# Values estimated by a neural network for known or invented materials

β-Al₁.₂₅In₀.₂₅Ga₀.₅O₃/β-(Al₀.₆₂₅Ga₀.₃₇₅)₂O₃ interface (substrate: β-Al₀.₅In₀.₂₅Ga₁.₂₅O₃(2̄01)) / an ML model of a dielectric-dependent hybrid + spin-orbit coupling (remark: this method failed a lab check) / barrier height for holes going from β-Al₁.₂₅In₀.₂₅Ga₀.₅O₃ to β-Al₁.₂₅Ga₀.₇₅O₃ 0.1 eV
KTaO₃/AgTaO₃ interface (substrate: Ba₀.₅Pb₀.₅TiO₃(001)) / an ML model of a dielectric-dependent hybrid + spin-orbit coupling (remark: this method failed a lab check) / barrier height for holes going from KTaO₃ to AgTaO₃ -0.7 eV